Estimates, from a fitted model

# ML-estimated band gap [eV]
CsLi3O2: 4.49
K3PrAs2S8: 2.27
I-42d PrAgS2: 2.03
P-1 Rb2LiV0.46Nb0.54Se4: 1.71
I41/amd K4BiAsCl12: 2.68
In0.1Ga0.9P: 2.24
CuSb2F12: 3.78
Sn0.41In0.59Bi2Te4: 0.26
F-43m GaNb4O8: 0.38
Cs3Tb3Fe4Te6Se6: 0.62
Ag6PSe5Br: 1.51
Al2PSb0.97Bi0.03: 1.72
SrBeGaGeN: 0.87
KSn0.5Ge0.5Br3: 2.44
Tc2O6.8S0.2: 2.49
Na9Bi13Se24: 0.62
K2Ge0.98Si0.02PbS4: 2.40
SbBr: 1.12
Cs2TeF6: 5.15
SmTaAg2S4: 1.55
As1.88Nb0.12Se3: 1.64
Al0.16Ga1.84NiO4: 3.96
Zn0.93La0.07O: 3.20
AgLiAs2S4: 2.17
Ag2.97Cu0.03TaTe4: 1.63
LiCoF3.92Cl0.08: 4.23
K2Te0.95S0.05: 2.00
CrSI: 1.23
Ga3H12KZn: 5.83
RbSbTe3: 0.80
Zn2Bi2O5: 2.50
P4/nmm HInSeO: 2.14